# Machine-learning estimates (not first-principles results)

Calculations on potassium hexatitanate (K2Ti6O13) (space group C2/m) with ML-r²SCANh yield a total (electronic + ionic) dielectric constant of 31.0. With ML-r²SCAN, we obtain for potassium metathioborate (KBS2) (space group R-3c) a total (electronic + ionic) dielectric constant of 6.47. Calculations on NpTi2LaLi2O3F12 (space group Cc) with ML-r²SCANh yield a total (electronic + ionic) dielectric constant of 12.0. Calculations on YTlO3 (space group P63cm) with ML-r²SCAN yield a total (electronic + ionic) dielectric constant of 14.9. Calculations on Nb2O11S2 (space group C2/c) with ML-r²SCAN yield a total (electronic + ionic) dielectric constant of 14.4. With ML-r²SCAN and r²SCAN+rVV10, we obtain for PdSiS3 (space group P-62m) a total (electronic + ionic) dielectric constant of 7.5. With ML-r²SCAN and r²SCAN+rVV10, we obtain for LiCr(IO3)4 (space group P-1) a total (electronic + ionic) dielectric constant of 9.9. Calculations on cubic double perovskite GaSr2SbO6 with ML-r²SCAN0 yield a total (electronic + ionic) dielectric constant of 17.2.